* K-terminated cubic perovskite-type KMgF3 (001)/Na (110) interface: ML-r2SCAN+rVV10 with HSE06 band edges electron barrier 2.71 eV
* AgErTe2 (space group #19): ML-HSE (remark: 4f levels left out) predicted band gap 1.44 eV
* UTiO7Te (space group #14): ML-r2SCAN+rVV10 formation energy -2.66 eV/atom
* ScIr on β-Ga2O3(100): ML-r2SCAN with HSE06 band edges (remark: this method failed a lab check) electron barrier 0.08 eV
* Au2Mg(0001) surface (space group #164): ML-r2SCAN+rVV10 surface energy 1.09 J/m2
* CdAg2GeTe2Se2 (space group #5), samarium substitutional on cadmium: ML-DD-RSH-CAM (remark: further charges may be stable; 4f levels left out) transition level above valence band (+1/0) 0.95 eV
* Zn2AgAl3 (space group #123): ML-r²SCAN bulk modulus 93 GPa
* TaNbSi4 (space group P6222), (11-21) surface: ML-r2SCAN+rVV10 surface energy 2.31 J/m2
* Ra5Ba5Sb4O4 (space group #2): ML-r²SCAN electronic permittivity by r2SCAN 7.14
* Tutton salt Tl2Cu(SO4)2·6H2O: ML-r2SCAN+U predicted band gap 2.61 eV
* Rb2MgO2 (space group P4/ncc): ML-r²SCAN electron effective mass 0.41 m_e
* P63/mcm Zr5Al3C(10-10) on I4/mmm Ca4Sb2O(001): ML-r2SCAN+rVV10 with HSE06 band edges (remark: this method failed a lab check) electron barrier 0.31 eV
* Ni2Zr3LiN (space group #227): ML-r²SCAN predicted band gap 0.00 eV
* Zr2Te3 (space group #163): ML-HSE predicted band gap 0.00 eV
* junction between GaAsP (P fraction 0.0625) and InP grown on InP(001): ML-HSE06+SOC (remark: this method failed a lab check) hole barrier from the first layer into the second 0.60 eV
* FeRu2Si (space group #166), ruthenium–iron anti-site defect pair, charge: 0: ML-r²SCAN energy to exchange two nearby atoms 0.16 eV
* KTc2S4F7 (2L): ML-r2SCAN+rVV10 (remark: this method failed a lab check) work of separation 0.260 J/m²
* amorphous Zr52Si20In17Ga11 oxide: ML-r2SCAN+rVV10 (remark: a learned potential made the glass) formation energy -3.06 eV/atom
* In4EuBaO8 (space group #44): ML-HSE predicted band gap 0.04 eV
* AlMn2O6(100) surface (space group #65): ML-r²SCAN work function 7.14 eV
* orthorhombic Fe3Al2Si4 (010)/cubic MgAl2O4 (110): ML-r2SCAN+rVV10 with HSE06 band edges (remark: this method failed a lab check) electron barrier 2.83 eV
* RbCsB2Cl8 (space group #147): ML-DD-r2SCANH with spin-orbit coupling predicted band gap 9.91 eV
* Lu on H-terminated diamond (110): ML-r2SCAN with HSE06 band edges (remark: this method failed a lab check) electron barrier 4.43 eV
* Ta7PrO19 (space group #61), praseodymium–tantalum anti-site defect pair, charge: 0: ML-r²SCAN energy to exchange two nearby atoms 4.08 eV
* K2SiN2 (space group #72), temperature: 300: ML-r²SCAN mean lattice thermal conductivity with one isotope of each element at 300 K by the Boltzmann equation in r2SCAN 7.4 W/(m K)
* amorphous SiO2/HfO2 with an oxide layer of 50% Sc and 50% Nb, at 3.6×10¹⁴ cations/cm²: ML-r²SCAN (remark: a learned potential made the glass; this method failed a lab check; the HfO2 is largely crystalline) threshold shift -0.106 V
* Cu3Mn(017) surface (space group #71): ML-r²SCAN work function 4.49 eV
* Li2Ni22N7F25 (space group Pmm2): ML-r2SCAN+rVV10 shear modulus 57 GPa
* LiSmO2 (space group I41/amd): ML-r²SCAN electronic permittivity by r2SCAN 3.78
* 1L-ZrSe3/NiTe2 interface: ML-r2SCAN+rVV10 unrelaxed work of separation 0.35 J/m²
* Ta7C6Bi2 (space group P-3m1), (10-13) surface: ML-r²SCAN work function 3.82 eV
* Y5Zn2In (space group I4/mcm), (102) surface: ML-r²SCAN surface energy 1.14 J/m2